Properties predicted by machine learning for possibly hypothetical materials

formula  space group  case  method  E_ads of CH3 (r2SCAN) [eV]
intermetallic IrCuZn2  No. 225  (110)-oriented surface  ML-r2SCAN  0.70